A fitted model's guesses for possibly hypothetical materials:

Q: What does ML-r2SCAN meta-GGA give for orthorhombic Zr5TiMnN7(012) surface (No. 38)?
A: The work function is 2.88 eV.

Q: What does ML-r2SCAN+U give for MgAl2VO6 (P1)?
A: The energy of formation is -3.04 eV per atom.

Task: estimate the ML-r2SCAN meta-GGA result for Nb12Ga28Ir35W3 (P21/m).
Answer: shear modulus 104 GPa

Task: estimate the ML-r2SCAN meta-GGA result for trigonal Ti4MoCo (No. 164).
Answer: energy of formation -0.09 eV per atom

Q: What does an ML model of the study of adsorption in HSE06+D4 (starting from r2SCAN's structures) give for rhombohedral RhSn4S8(10-11) surface (No. 166)?
A: The adsorption energy of CO by HSE06+D4 is -1.08 eV.

Q: What does ML-r2SCAN with hybrid band edges give for a-Zn0.6Ti0.4O1.02N0.25 on single-layer WS2 (remark: a learned potential made the glass; this method failed a lab check)?
A: The electron barrier is 1.11 eV.

Task: estimate the ML-r2SCAN meta-GGA result for orthorhombic ZnFe3Co4Mo2Ir8(103) surface (No. 71).
Answer: work function 4.69 eV

Q: What does ML-r2SCAN+rVV10 with HSE06 band edges give for a Cs_Ag center in orthorhombic CsAgTe (No. 62) (growth conditions giving the lowest defect formation energy) (remark: further charges may be stable)?
A: The formation energy with Fermi level in mid gap is 1.22 eV.

Q: What does ML-r2SCAN meta-GGA give for trigonal CaZn2P2(10-11) surface (No. 164) (from the bulk band edges)?
A: The ionization potential is 3.93 eV.

Q: What does ML-r2SCAN meta-GGA give for monoclinic La3BMnCl3(10-1) surface (No. 11)?
A: The work function is 2.81 eV.

Q: What does ML-r2SCAN meta-GGA give for SrCu (P63/mmc)?
A: The shear modulus is 11.8 GPa.

Task: estimate the ML-RPBE result for rhombohedral YLiO2(01-12) surface (No. 166).
Answer: adsorption energy of O by RPBE 2.22 eV

Task: estimate the ML-HSE06 hybrid DFT result for trigonal C4H4N8O2 (No. 150).
Answer: estimated band gap 4.72 eV

Task: estimate the ML-r2SCAN meta-GGA result for the Si(111)–Pd2B interface, with interfacial In.
Answer: interface energy 0.16 J/m²

Task: estimate the ML-r2SCAN meta-GGA result for tetragonal Cs2Cr3Te4 (No. 91) (remark: without LO-TO splitting).
Answer: top optical phonon 250 cm⁻¹

Q: What does ML-r2SCAN+rVV10 give for glassy Zr14.2Hf12.8Al7.6O65.4 (remark: a learned potential made the glass)?
A: The formation energy is -3.60 eV/atom.